Approximate values from a learned model for materials that may not exist.

ML-r²SCAN gives LiH$_{2}$VO$_{4}$ [#33] (300 K) a percentage of lattice thermal conductivity from wave-like tunnelling of 28.

ML-r²SCAN+rVV10 gives ThHTeI [#160] (300 K) a percentage of lattice thermal conductivity from wave-like tunnelling of 0.

ML-r²SCAN predicts that Na$_{2}$TiOSe$_{2}$ [#14] (300 K) has a percentage of lattice thermal conductivity from wave-like tunnelling of 12.

ML-r²SCAN gives SrGeSe$_{2}$ [#6] (300 K) a percentage of lattice thermal conductivity from wave-like tunnelling of 4.

ML-r²SCAN+rVV10 gives spinel Er$_{2}$MgSe$_{4}$ (300 K) a percentage of lattice thermal conductivity from wave-like tunnelling of 4.

ML-r²SCAN+U gives Ba2YWO6 [C2/m] (at 300 K) a percentage of lattice thermal conductivity from wave-like tunnelling of 15.

ML-r²SCAN+rVV10 gives La2Sn2O7 [P21/c] (at 300 K) a percentage of lattice thermal conductivity from wave-like tunnelling of 20.

ML-r²SCAN+rVV10 gives In$_{4}$Sn$_{3}$Ge$_{7}$S$_{18}$ [#2] (300 K) a percentage of lattice thermal conductivity from wave-like tunnelling of 25.